Estimates for ideal, clean interfaces

formula, method, work of interfacial separation [J/m2]
I4/mmm Ba₃In₂O₆(001) on top of P3̄m1 Ba₅Ta₄O₁₅(0001), ML-estimated r2SCAN+rVV10, 0.81